crystal  symmetry  case  functional  remark  result
NdScNb12N6  P21/m, #11  -  ML-r2SCAN  -  formation energy per atom -1.0 eV/atom
1L WSi2N4 supported on Pt(110)  -  -  ML-r²SCAN+rVV10  -  work of adhesion W_adh for rigid separation 0.7 J m⁻²
(11-1) Ca6MgBe2S9 surface  C2/m, #12  -  ML-r2SCAN  -  ionisation energy 5.2 eV
cubic AlSb(110) with a tetragonal Ti5Si4(100) overlayer  -  -  ML-r²SCAN+rVV10 with HSE06 band edges  this method failed a lab check  n-type Schottky barrier height 0.9 eV
amorphous SiO2/HfO2 with an oxide layer of 75% Mo and 25% Zr  -  -  ML-r2SCAN  a learned potential made the glass; this method failed a lab check; the HfO2 is largely crystalline  shift in threshold voltage -0.21 V
Sr2Y2O5  Cmcm  (010) surface  ML-r2SCAN  -  surface energy per unit area 1.0 J m⁻²
(110) CdSb2 surface  P42/mbc, #135  from the bulk band edges  ML-HSE06  -  ionisation energy 4.7 eV
amorphous Si-Al-O-N (cation ratio Si:Al = 70:30, N/(N+O) = 0.2)  -  -  ML-r²SCAN+rVV10  a learned potential made the glass  dens. 2.6 g/cc
C12H30N8O6Pt  P-1, #2  C-site B  ML-HSE06  further charges may be stable  E(1-/0) - E_VBM 1.6 eV
Ba2FeRuO6  Fm-3m  -  ML-r²SCAN+U and HSE06  -  total (electronic + ionic) dielectric constant 43
C11H15BO3  P-1, #2  H vacancy defect  ML-r²SCAN with HSE06 band edges  further charges may be stable  E(1-/0) - E_VBM 2.9 eV
rubidium indium diselenide  C2/c, #15  -  ML-r²SCAN+rVV10  -  predicted energy gap 2.1 eV
Ti(0001)–PtCoO2(01−12) interface  -  -  ML-r²SCAN+rVV10  this method failed a lab check  work of separation W_sep 5.1 J m⁻²
Pb2CdBr6  P-3, #147  -  ML-r²SCAN+rVV10  -  conduction-band effective mass 0.7 mₑ
(13-1) Ba8AuN2 surface  C2/m, #12  -  ML-RPBE  -  adsorption energy of atomic hydrogen at the GGA-RPBE level -0.6 eV
Tl(0001)–corundum-structured In2O3(01−12) interface  -  -  ML-r²SCAN+rVV10  this method failed a lab check  work of separation W_sep 1.1 J m⁻²
NbCl2B4  Immm, #71  single Cl ↔ Nb site swap, charge: 0  ML-r2SCAN  -  defect formation energy E_form of a closely spaced antisite pair 4.9 eV
CdZnSe2  Pmn21, #31  Se-site N, Δμ at the growth limit of lowest defect ΔHf  ML-r²SCAN+rVV10 with HSE06 band edges  further charges may be stable  midgap formation energy 2.3 eV
In0.125Ga0.875Sb/AlSb on InAs0.5625Sb0.4375(001)  -  -  ML-HSE06 + spin-orbit coupling  this method failed a lab check  VBO (In0.125Ga0.875Sb − AlSb) 0.5 eV
(01-12) ScHgPS surface  P3m1, #156  -  ML-r²SCAN+rVV10  -  surface energy per unit area 0.6 J m⁻²
P-3m1 Ta2C(0001) on Fm-3m LaP(100), fit 2  -  -  ML-r²SCAN+rVV10 with HSE06 band edges  this method failed a lab check  n-type Schottky barrier height -0.5 eV
Ba2Ag2NpSe5  C2/m, #12  -  ML-r²SCAN+rVV10  -  conduction-band effective mass 7 mₑ
Lu2Se3 (2L)  -  -  ML-r²SCAN+rVV10  this method failed a lab check  ideal work of separation 0.29 J m⁻²
TeSe5  C2  interstitial Mg, in the growth that favours it most  ML-r²SCAN+rVV10 with HSE06 band edges  further charges may be stable  midgap formation energy 2.1 eV